Estimated by a model fitted to DFT

Task: estimate the ML-estimated HSE06 result for C on Al's site next to interstitial Cu in α-Al2O3.
Answer: binding energy (Fermi level at the conduction band's bottom) 4.17 eV

Q: What does ML-HSE06 give for substitutional Be on the Si sublattice next to an extra, interstitial Li atom in 3C-SiC?
A: The binding energy (positive if they attract) (Fermi level at the valence band's top) is 0.75 eV.

Task: estimate the ML-HSE06 result for a H atom at an interstitial site beside As in place of one O atom in monoclinic HfO2.
Answer: binding energy (positive if they attract) (between neutral defects) 4.01 eV

Task: estimate the ML-HSE06 result for a nearest-neighbor pair of an yttrium atom occupying a gallium site and substitutional bromine on the nitrogen sublattice in wurtzite GaN.
Answer: binding energy in the neutral charge state 0.09 eV